Properties predicted by machine learning for possibly hypothetical materials (not first-principles results):

We ran ML-r2SCAN+rVV10 on 4H-CdBr2(0001) [4H polytype] on top of orthorhombic Nb2B3(010) and found that its shortest distance across is 2.7 Å.
We ran ML-r2SCAN+rVV10 on monoclinic TaAs2(20-1) on top of rhombohedral YOF(0001) and found that its shortest distance across is 2.3 Å.
We ran ML-r2SCAN+rVV10 on P63/m Ti3Se4(10-10) on R-3c Al2O3(01-12), fit 2 and found that its shortest distance across is 2.0 Å.
We ran ML-r2SCAN+rVV10 on tetragonal CsAuCl3(001) on top of tetragonal CuGaS2(110) and found that its shortest distance across is 2.5 Å.